Surrogate-model predictions

## SrTl(100) on top of trigonal La2O3(0001)
ML-predicted r2SCAN+rVV10 results
remark: this method failed a lab check: work of separation
work of separation: 0.77 J/m²

## ZnSiAs2(110) on top of InSb(110)
ML-predicted r2SCAN+rVV10 results
work of separation: 0.69 J/m²